| compound | symmetry | functional | result |
|---|---|---|---|
| Cs4U(SCN)8 | P4/n | ML-r²SCAN+rVV10 | bulk modulus K 13.1 GPa |
| CuSbTe2(110) slab | I-42d | ML-RPBE | E_ads(N) from RPBE 2.00 eV |